# Approximate values from a learned model for possibly hypothetical materials (not calculations)

| formula | theory | remark | n-type SBH [eV] |
|---|---|---|---|
| Ag3In on top of GaSb (001) | ML-r2SCAN with HSE06 band edges | this method failed a lab check | 0.42 |
| AuIn2 on top of H-terminated diamond (001) | ML-r2SCAN with HSE06 band edges | this method failed a lab check | 4.91 |
| TiPdGe on top of Ge (001) | ML-r2SCAN with HSE06 band edges | this method failed a lab check | 0.56 |
| IrGa on top of InP (110) | ML-r2SCAN with HSE06 band edges | this method failed a lab check | 0.29 |
| YCu5 on top of Si (111) | ML-r2SCAN with HSE06 band edges | this method failed a lab check | 0.35 |
| MgAu on top of H-terminated diamond (110) | ML-r2SCAN with HSE06 band edges | this method failed a lab check | 4.86 |
| LaRh2 on AlN(000-1) | ML-r2SCAN with HSE06 band edges | this method failed a lab check | 2.63 |
| NbAl3 on top of GaAs (110) | ML-r2SCAN with HSE06 band edges | this method failed a lab check | 0.47 |
| WB2 on top of Si (111), with In segregated at the interface | ML-r2SCAN with HSE06 band edges | this method failed a lab check | 0.59 |
| GdB6 on top of Si (111), with As segregated at the interface | ML-r2SCAN with HSE06 band edges | this method failed a lab check; 4f levels left out | 0.35 |
| MgCu2 on top of InGaAs2 (110) | ML-r2SCAN with HSE06 band edges | this method failed a lab check | -0.12 |
| Hf5Sn3 on top of AlP (001) | ML-r2SCAN with HSE06 band edges | this method failed a lab check | 0.54 |